The numbers that follow are not calculations or measurements: all are machine-learned estimates of what the specified method would give. Some random noise has been added.

With estimated r2SCAN, the interfacial work of separation for Sn(100) on LiF(001) (rock salt structure) with F impurities at 9.9e14 cm⁻² trapped beneath the film (remark: not checked against measurements) is about 0.52 J/m2.
For Co at an interstitial site adjacent to the F interstitial in SiGe, we find the estimated HSE06 pair stabilization energy (energy saved by combining two neutral defects into a neutral complex) to be 0.88 eV.
Q: What is the estimated r2SCAN+rVV10 impurity-modified work of separation for a layer of V(110) on a substrate of LaInO3(100) (orthorhombic perovskite structure) with a sheet density of 4.3e14 N atoms per cm² sandwiched between them (remark: this method failed a lab check: a work of adhesion's change between two substrates)? A: 2.9 J/m².
The estimated r2SCAN number for the minimum segregation energy (interface minus semiconductor interior, at the most favourable site) of one Hf atom in an interstitial position at the interface that SiGe(001) forms with Pd2Ge (remark: an idealized interface) is -2.5 eV.
Estimated interfacial work of separation for MnP-type PdSi(111) coated with Au(111), with Cl impurities at 4.5e14 cm⁻² at the boundary (remark: this method has passed no lab check, and failed one on pairs that react) (estimated r2SCAN+rVV10): about 0.6 J/m2.
Within the estimated r2SCAN approximation, the interfacial segregation energy (energy at the preferred interface site, taking the semiconductor interior as zero) for a single Sn atom replacing Ge at the junction of Ti and Ge(001) (remark: an idealized interface) takes the value about -0.9 eV.
[estimated r2SCAN+rVV10] The relaxed work of adhesion for an overlayer of Au(111) on α-MoB-type MoB(112) with S at a coverage of 0.62 ML at the buried interface (remark: this method has passed no lab check, and failed one on pairs that react) is 0.44 J/m².
The estimated r2SCAN result for the work of separation after relaxation of Mo(110) on Sr-ended orthorhombic perovskite-type SrHfO3(010) with a sheet density of 3.0e14 Zr atoms per cm² where the two meet (remark: not checked against measurements) is 1.28 J/m2.
The estimated HSE06 prediction for the neutral-pair binding energy of an extra Hf atom between lattice sites with Li at an interstitial site as its nearest neighbour in CdTe is 0.8 eV.
The estimated HSE06 number for the binding energy of an adsorbed W atom with the C adatom as its nearest neighbour in monolayer WS2 (remark: all defects neutral) is 0.1 eV.
The film-substrate work of separation (including relaxation, with the impurity remaining on the surface where it is more stable) that estimated r2SCAN assigns to the Al(001)/rock salt-type LiF(001) boundary decorated with F at a dose of 9.9e14 cm^-2 (remark: not checked against measurements) is about 0.24 J/m2.
For the Li-on-Ge substitution as a nearest neighbour of one Re atom in place of a host Ge atom in Ge, the neutral binding energy (referenced to the two isolated neutral defects, positive if pairing is favoured) at the estimated HSE06 level of theory is 1.7 eV.
